Estimates, from a fitted model

# ML-estimated average volume per atom [Å³]; ML-estimated elastic modulus E [GPa]; ML-estimated enthalpy of formation [eV/atom]; ML-estimated Debye temperature Θ_D [K]
AsCr2CsF10: 15.5 42 -2.7 270
monoclinic MoH10C4Br4O2 [Cc]: 13.8 14 -0.40 190
H6C2SeCl2O: 13.0 14 -0.38 220
VPbS3: 21 53 -0.78 220
orthorhombic CsO4SiTb [P2_12_12_1]: 16.1 90 -3.3 340
SmH12N3O15: 9.8 23 -0.9 290
Na3PSe2O2: 19.8 34 -1.7 260
Sr4AgBiO6: 17.1 100 -2.3 310
Ca4BaRe2O12: 13.4 130 -2.7 400
HfRhAs: 16.1 210 -1.1 320
CaWSeO6: 13.9 73 -2.1 300
orthorhombic SrCdGeSe4 [Ama2]: 28 45 -1.0 200
CaCo1.87As1.9Sb0.1: 16.6 110 -0.63 280
NdCo3As4: 16.3 160 -0.61 350
CeGa5Pd: 18.9 120 -0.58 290
Ba4Ni2O7: 16.2 100 -2.3 300